These calculated values have been blurred a little, so none is exact.

The approximate r2SCAN functional places the binding energy of the complex for (B_C–P_Si)^{0} formed from B_C^{-} + P_Si^{+} (energy cost of separating the pair) for a B substitutional on C paired with a P substitutional on Si (B_C–P_Si) in 4H-SiC at 1.17 eV.
Method: approximate r2SCAN; property: binding energy of the complex for (N_O–V_Y)^{4-} formed from N_O^{-} + V_Y^{3-} (energy cost of separating the pair); structure: a N substitutional on O paired with the Y vacancy (N_O–V_Y) in bixbyite Y2O3 (remark: N_O–v_Y(-4) may not be converged); value: -1.75 eV.
The table lists the approximate PBE0 binding energy of the complex for (Hf_Zr–Si_Zr)^{0} formed from Hf_Zr^{0} + Si_Zr^{0} (energy cost of separating the pair) for a Hf substitutional on Zr paired with a Si substitutional on Zr (Hf_Zr–Si_Zr) in baddeleyite (ZrO2) as about 0.10 eV.
Evaluating the binding energy of the complex for (Mg_Al–Zn_Al)^{2-} formed from Mg_Al^{-} + Zn_Al^{-} (energy cost of separating the pair) for a Mg substitutional on Al paired with a Zn substitutional on Al (Mg_Al–Zn_Al) in α-Al2O3 with approximate r2SCAN gives about -0.18 eV.
Checked the approximate HSE06 binding energy of the complex for n-type limit, E_F = E_c (energy cost of separating the pair) for Si on Al's site next to Y on Al's site in wurtzite AlN (P63mc) and got about 0.9 eV.
Evaluating the binding energy of the complex for (B_Si–Hf_Si)^{-} formed from B_Si^{-} + Hf_Si^{0} (energy cost of separating the pair) for a B substitutional on Si paired with a Hf substitutional on Si (B_Si–Hf_Si) in beta-Si3N4 with approximate HSE06 gives 0.16 eV.
Method: approximate HSE06; property: binding energy of the complex for E_F = E_v + E_g/2 (energy cost of separating the pair); structure: an O substitutional on N paired with a Sn substitutional on Ga (O_N–Sn_Ga) in GaN; value: about -0.6 eV.
The predicted binding energy of the complex for (Y_La–Zr_La)^{-} formed from Y_La^{0} + Zr_La^{-} (energy cost of separating the pair) for an Y substitutional on La paired with a Zr substitutional on La (Y_La–Zr_La) in A-La2O3, using approximate HSE06, is 0.3 eV.
Entry for a Hf substitutional on Ga paired with the O vacancy (Hf_Ga–V_O) in beta-Ga2O3 (C2/m, #12): approximate PBE0 binding energy of the complex for (Hf_Ga–V_O)^{+} formed from Hf_Ga^{+} + V_O^{0} (energy cost of separating the pair) = -0.37 eV.
Turning to substitutional Zn paired with the Si self-interstitial (Zn_Si–Si_i) in Si (remark: Zn_Si–Si_i(+2) has rearranged away from the named sites), the approximate HSE06 binding energy of the complex for p-type limit, E_F = E_v (energy cost of separating the pair) amounts to 3.93 eV.
The approximate r2SCAN binding energy of the complex for (Si_Hf–V_O)^{0} formed from Si_Hf^{0} + V_O^{0} (energy cost of separating the pair) for a Si substitutional on Hf paired with the O vacancy (Si_Hf–V_O) in ZrHfO4 (Pc, #7, ordered alloy) is 0.68 eV.
For the binding energy of the complex for (S_O–S_O)^{2+} formed from S_O^{0} + S_O^{2+} (energy cost of separating the pair) for a S substitutional on O paired with a S substitutional on O (S_O–S_O) in baddeleyite-type HfO2 (remark: a level of S_O–S_O may be missing), the approximate HSE06 value is about 1.31 eV.
If approximate PBE0 is used for a Ge substitutional on Zr paired with a Sc substitutional on Zr (Ge_Zr–Sc_Zr) in monoclinic ZrO2 (P21/c, #14), the resulting binding energy of the complex for (Ge_Zr–Sc_Zr)^{-} formed from Ge_Zr^{0} + Sc_Zr^{-} (energy cost of separating the pair) is about 0.02 eV.
Our approximate HSE06 estimate of the binding energy of the complex for (La_Hf–Mg_Hf)^{3-} formed from La_Hf^{-} + Mg_Hf^{2-} (energy cost of separating the pair) for a La substitutional on Hf paired with a Mg substitutional on Hf (La_Hf–Mg_Hf) in ZrHfO4 (Pc, #7, ordered alloy) is -0.2 eV.
The binding energy of the complex for (S_O–Li_i)^{+} formed from S_O^{0} + Li_i^{+} (energy cost of separating the pair) obtained with approximate r2SCAN for a S substitutional on O paired with a Li interstitial defect (S_O–Li_i) in β-Ga2O3 (C2/m, #12) is about 0.21 eV.
Entry for an oxygen–zirconium divacancy (V_O–V_Zr) in ZrSiO4 (I41/amd, #141) (remark: the host may rearrange around v_O–v_Zr(+3); v_O–v_Zr(+3) may not be converged; the host may rearrange around v_Zr(+1); a lower state of v_Zr(+1) may be missing): approximate HSE06 binding energy of the complex for p-type limit, E_F = E_v (energy cost of separating the pair) = 1.49 eV.
